TlNi2CoO6 (P-31m) | ML-r2SCAN+U | incompressibility 139 GPa
LaGaO3(100) on MnTiO3(0001) | ML-r2SCAN+rVV10 with HSE06 band edges | valence band lineup (film measured from the substrate) -1.67 eV
HoPd2Sn2 (I4/mmm), Sn and Pd on each other's sites, charge: 0 | ML-r²SCAN | E_f (close antisite pair) 1.37 eV
Ni2(OH)3Cl (P21/m, #11) | ML-r2SCAN+rVV10 and HSE06 | optical dielectric constant 3.16
AgZnInSe3 (Cm, #8) | ML-r2SCAN+rVV10 | hole effective mass 0.58 m₀
MoS2 monolayer in contact with Mo(111) | ML-r2SCAN+rVV10 with HSE06 band edges (remark: this method failed a lab check) | Ec − EF at the interface 0.72 eV
Mg2SiNi2GeO8 (P21/m), (101) surface | ML-r²SCAN | ionization potential 5.04 eV
Pt host with Ga solute at T = 550 K | ML-r²SCAN | segregation free energy at grain boundaries (ΔF_seg) -0.11 eV
amorphous (ZrO2)0.578(HfO2)0.311(Nb2O5)0.111 | ML-r2SCAN+rVV10 (remark: a learned potential made the glass) | Young's modulus E 130 GPa
Fm-3m CoSi2(111) on R-3m RbHoS2(10-14) | ML-r2SCAN+rVV10 with HSE06 band edges (remark: this method failed a lab check; 4f levels left out) | Ec − EF at the interface 1.15 eV
crystalline VRu gate electrode on a-Al2O3 | ML-r²SCAN (remark: a learned potential made the glass) | unrelaxed work of separation 2.74 J/m^2
YZnAsO (P4/nmm, #129), (102) facet, from the bulk band edges | ML-HSE06 | ionization potential 4.33 eV